Estimated by a model fitted to DFT

## R3m KNO3(11-20) on R-3m RbHoSe2(10-14)
ML-r2SCAN+rVV10 results
work of separation: 0.4 J/m²

## P4/mmm NbIr(101) on Fdd2 PtF4(010)
ML-r2SCAN+rVV10 results
remark: this method failed a lab check: work of separation
work of separation: 5 J/m²

## FeAl6(001)/Ge2Sb2Te5(0001) stack
ML-r2SCAN+rVV10 results
remark: this method failed a lab check: work of separation
work of separation: 0.9 J/m²

## CrO2(101)/TiO2(100) (P4_2/mnm) stack
ML-r2SCAN+rVV10 results
remark: this method failed a lab check: work of separation
work of separation: 0.5 J/m²

## PdCoO2(0001)/K(111) stack
ML-r2SCAN+rVV10 results
work of separation: 2.9 J/m²

## Pnma Ni3B(010) on I-42d CuInS2(101)
ML-r2SCAN+rVV10 results
remark: this method failed a lab check: work of separation
work of separation: 2.7 J/m²

## P-3m1 Ba5Ta4O15(0001) on P63/mmc MoS2(0001)
ML-r2SCAN+rVV10 results
work of separation: 0.4 J/m²

## WP2(010)/InOF(011) stack
ML-r2SCAN+rVV10 results
remark: this method failed a lab check: work of separation
work of separation: 0.8 J/m²

## Cs2HgO2(001)/SrTiO3(100) stack
ML-r2SCAN+rVV10 results
work of separation: 0.4 J/m²

## ZrTe(10-10)/LaRh2(100) stack
ML-r2SCAN+rVV10 results
work of separation: 1.9 J/m²

## Nb4N5(100)/CaBr2(010) stack
ML-r2SCAN+rVV10 results
remark: this method failed a lab check: work of separation
work of separation: 1.2 J/m²

## YCu5(10-10)/PtS(101) stack
ML-r2SCAN+rVV10 results
remark: this method failed a lab check: work of separation
work of separation: 2.9 J/m²

## Co2FeAl(110)/TiO(201) stack
ML-r2SCAN+rVV10 results
work of separation: 3.1 J/m²

## La(001) deposited on diamond-type C(110)
ML-r2SCAN+rVV10 results
remark: this method failed its lab check
work of separation: 3.8 J/m²

## CaZrO3(100)/trigonal Si3N4(10-10) stack
ML-r2SCAN+rVV10 results
work of separation: 3.7 J/m²

## FeNi3(100)/Ba2MgWO6(100) stack
ML-r2SCAN+rVV10 results
remark: this method failed a lab check: work of separation
work of separation: 2 J/m²

## P-3m1 Ge2Sb2Te5(0001) on Fm-3m CaF2(110)
ML-r2SCAN+rVV10 results
work of separation: 0.3 J/m²

## TiSi2(001) (Fddd)/Dy(0001) stack
ML-r2SCAN+rVV10 results
work of separation: 3 J/m²

## PtSb(10-10)/In(101) stack
ML-r2SCAN+rVV10 results
work of separation: 1.3 J/m²

## NbGe2(10-11)/Ru(0001) stack
ML-r2SCAN+rVV10 results
work of separation: 3.9 J/m²

## Ru2Si(001)/BaMoO3(100) stack
ML-r2SCAN+rVV10 results
work of separation: 2.2 J/m²

## Cu2GeTe3(121)/YSi(111) stack
ML-r2SCAN+rVV10 results
work of separation: 1.5 J/m²

## Fm-3m Pt(110) on P-6m2 WN(10-12)
ML-r2SCAN+rVV10 results
work of separation: 5.8 J/m²

## Pt3Te4(0001)/SrNiF6(11-20) stack
ML-r2SCAN+rVV10 results
remark: this method failed a lab check: work of separation
work of separation: 0.6 J/m²